Estimates, from a fitted model

For each compound: ML-estimated energy of formation [eV per atom]; ML-estimated melting temperature [K]; ML-estimated Debye temperature θ_D [K]
TeBr4 is -0.39, 450, 113
RbPF6 is -3.00, 460, 202
cesium hexabromohafnate (space group Fm$\bar{3}$m, No. 225) is -1.98, 1100, 121
Ge$_{4}$Pt$_{10}$Rb is -0.38, 1500, 213
KScCl4 is -2.37, 850, 216
Ba-Sr-Pb compound Ba$_{0.87}$Sr$_{0.13}$Pb$_{3}$ is -0.47, 1000, 130
I$_{4}$Se is 0.03, 380, 103
AgBi$_{4}$H$_{13}$ (silver bismuth hydride) is 0.20, 400, 164
Cr$_{2}$Cs$_{2}$HgK$_{4}$O$_{10}$ is -1.85, 1000, 211
TiCr$_{2}$Ge (titanium chromium germanide) is -0.37, 1700, 503
CrKNa$_{2}$Se$_{6}$W is -0.85, 910, 168
Hf$_{5}$C$_{6}$ (hafnium carbide) is -0.97, 3800, 560
Pd2N6 is 0.64, 670, 273
Au$_{6}$Gd$_{3}$Kr$_{2}$ is -0.70, 1400, 162
Ba2GaTaO6 is -3.10, 2200, 440
Tc-Mg compound TcMg$_{4}$ is 0.03, 1000, 338